Surrogate-model predictions

{"compound": "rhombohedral Ti2O3 (0001)/cubic LaPd3 (111) interface", "method": "estimated r2SCAN+rVV10", "ideal work of separation (W_sep) [J m-2]": 2.04}
{"compound": "orthorhombic LaYO3 (110)/rhombohedral Ba2BiSbO6 (0001) interface", "method": "estimated r2SCAN+rVV10", "ideal work of separation (W_sep) [J m-2]": 1.82}
{"compound": "I41/amd Mo2N(001) on P213 CoSi(100)", "method": "estimated r2SCAN+rVV10", "ideal work of separation (W_sep) [J m-2]": 3.88}
{"compound": "tetragonal Ta2B (101)/trigonal CaZn2P2 (10-11) interface", "method": "estimated r2SCAN+rVV10", "remark": "this method failed a lab check: work of separation", "ideal work of separation (W_sep) [J m-2]": 2.68}
{"compound": "P63/mmc Lu(10-11) on Pm-3m MgPd(110)", "method": "estimated r2SCAN+rVV10", "ideal work of separation (W_sep) [J m-2]": 2.64}
{"compound": "cubic BP (110)/cubic Li3Sb (110) interface", "method": "estimated r2SCAN+rVV10", "ideal work of separation (W_sep) [J m-2]": 1.15}
{"compound": "cubic BaSnO3 (100)/orthorhombic SiSe2 (010) interface", "method": "estimated r2SCAN+rVV10", "ideal work of separation (W_sep) [J m-2]": 0.37}
{"compound": "bcc Ta (110)/perovskite KMgH3 (110) interface", "method": "estimated r2SCAN+rVV10", "remark": "this method failed a lab check: work of separation", "ideal work of separation (W_sep) [J m-2]": 1.75}
{"compound": "hexagonal NiSb (10-11)/hexagonal AuSn (0001) interface", "method": "estimated r2SCAN+rVV10", "ideal work of separation (W_sep) [J m-2]": 2.07}
{"compound": "tetragonal CuAl2 (101)/monoclinic Ga2O3 (100) interface", "method": "estimated r2SCAN+rVV10", "remark": "this method failed a lab check: work of separation", "ideal work of separation (W_sep) [J m-2]": 0.98}
{"compound": "Pm-3m AuZn(111) on R-3m Bi2Te2Se(0001)", "method": "estimated r2SCAN+rVV10", "remark": "this method failed a lab check: work of separation", "ideal work of separation (W_sep) [J m-2]": 0.79}
{"compound": "bcc W (100)/hexagonal LiO (10-12) interface", "method": "estimated r2SCAN+rVV10", "remark": "this method failed a lab check: work of separation", "ideal work of separation (W_sep) [J m-2]": 7.17}
{"compound": "Os (0001)/TiO2 (101) (anatase type) stack", "method": "estimated r2SCAN+rVV10", "remark": "this method failed a lab check: a work of adhesion's change between two substrates", "separation work [J m-2]": 1.23}
{"compound": "fcc Th (100)/cubic HfPdSn (100) interface", "method": "estimated r2SCAN+rVV10", "remark": "this method failed a lab check: work of separation", "ideal work of separation (W_sep) [J m-2]": 2.57}
{"compound": "hexagonal TaSi2 (10-11)/tetragonal Ga2Te5 (100) interface", "method": "estimated r2SCAN+rVV10", "remark": "this method failed a lab check: work of separation", "ideal work of separation (W_sep) [J m-2]": 1.4}
{"compound": "Cu(001) on HfSi(111) (FeB structure)", "method": "estimated r2SCAN+rVV10", "remark": "this method has passed no lab check, and failed one on pairs that react", "separation work [J m-2]": 3.01}
{"compound": "orthorhombic LaGaO3 (001)/cubic Dy2O3 (110) interface", "method": "estimated r2SCAN+rVV10", "ideal work of separation (W_sep) [J m-2]": 1.78}
{"compound": "tetragonal Hf5Te4 (110)/monoclinic Cu2GeS3 (010) interface", "method": "estimated r2SCAN+rVV10", "remark": "this method failed a lab check: work of separation", "ideal work of separation (W_sep) [J m-2]": 1.04}
{"compound": "hexagonal AlB2 (0001)/hexagonal Co (10-10) interface", "method": "estimated r2SCAN+rVV10", "ideal work of separation (W_sep) [J m-2]": 4.46}
{"compound": "MoSi2-type TaNi2 (001)/hexagonal SrP (10-10) interface", "method": "estimated r2SCAN+rVV10", "remark": "this method failed a lab check: work of separation", "ideal work of separation (W_sep) [J m-2]": 2.4}
{"compound": "cubic BaO (100)/cubic LuNiSb (100) interface", "method": "estimated r2SCAN+rVV10", "ideal work of separation (W_sep) [J m-2]": 1.19}
{"compound": "hexagonal Co (10-11)/rock-salt MgO (100) interface", "method": "estimated r2SCAN+rVV10", "remark": "this method failed a lab check: work of separation", "ideal work of separation (W_sep) [J m-2]": 0.9}
{"compound": "hexagonal NiAs (10-11)/orthorhombic ScGe (010) interface", "method": "estimated r2SCAN+rVV10", "ideal work of separation (W_sep) [J m-2]": 2.44}
{"compound": "orthorhombic CaH2 (100)/tetragonal HgCdTe2 (100) [zincblende (110)] interface", "method": "estimated r2SCAN+rVV10", "ideal work of separation (W_sep) [J m-2]": 0.65}